# ML estimates for real and hypothetical materials

compound & symmetry & functional & ρ·λ [×10⁻¹⁶ Ω m²] \\
\hline
Ca17YZn4In3Au & P4mm & ML-r2SCAN & 39.0 \\
hexagonal Ag$_4$In$_3$ & #191 & ML-r2SCAN & 11.7 \\
hexagonal Ca$_3$RhAg$_3$Si$_2$ & #189 & ML-r2SCAN & 18.2 \\
orthorhombic CuGe$_3$Co$_2$ & #65 & ML-r2SCAN & 15.9 \\
monoclinic Ca$_3$Al$_2$Ge$_4$ & #12 & ML-r2SCAN & 136 \\
hexagonal Sc$_3$C$_2$Cu & #194 & ML-r2SCAN & 103 \\
FeCa3 & R-3m & ML-r2SCAN & 36.1 \\
tetragonal Ca$_2$RhPd$_4$Pt$_3$ & #115 & ML-r2SCAN & 14.4 \\
tetragonal Na$_{12}$MoF$_5$ & #99 & ML-r2SCAN & 45.5 \\
tetragonal Mg$_2$Sc$_{10}$InAg$_{17}$Au$_6$ & #123 & ML-r2SCAN & 15.0 \\
CoPt5As & P4/mmm & ML-r2SCAN & 18.7 \\
monoclinic Sr$_5$Mg$_2$Ga$_9$Ni$_3$Au$_2$ & #15 & ML-r2SCAN & 22.8 \\
hexagonal YPt$_2$Al & #194 & ML-r2SCAN & 13.5 \\
tetragonal Rb$_4$Mn$_{21}$Fe$_3$Ge$_8$ & #136 & ML-r2SCAN & 47.0 \\
monoclinic CaNiAg$_5$Au$_3$ & #12 & ML-r2SCAN & 15.1 \\
NiIrP2 & Pnnm & ML-r2SCAN & 15.3 \\